Estimates, from a fitted model

For each compound: ML-estimated optical dielectric constant; ML-estimated average volume per atom [Å³]
KGaS2 (space group C2/c) 4.02 25.1
Mg0.75Mn0.25F2 1.86 11.53
cesium ozonide 2.50 21.4
Si0.6Ge0.4O2 2.57 12.73
Ge0.4Ba0.6Se 6.5 30.9
TlFe4As12 24.8 17.17
Fe2O8W3 5.7 11.21
GaPSe4 6.4 26.3
In0.98Au0.02I 8.8 37.0
Fe11La4S22 9.8 20.0
Be3STe4Zn2 6.7 22.5
BaGd2O4 (space group Pnma) 4.20 16.26
sodium iron(III) sulfate (space group C2/m) 3.01 12.40
HfO6Pb2 5.2 13.15
Er3O15Rh7 6.8 11.40
Cu0.4608Cd1.4592O0.9N0.18 (space group Pn-3m) 7.5 15.47